Estimates, from a fitted model

For each compound: ML-estimated hardness H [GPa]; ML-estimated Debye temperature [kelvin]
Mg2CrRu5Si2, 8.4, 440
Ga2Sn2BiTe5, 0.89, 171
Rh2AlMg2, 5.8, 377
TaSb, 4.14, 300
Y3In5S12, 3.17, 283
Y0.85La0.15S, 4.05, 311
CeMg0.85Sc0.15Tl, 2.07, 192
Zr2.74Ni2Sn0.26, 8.8, 302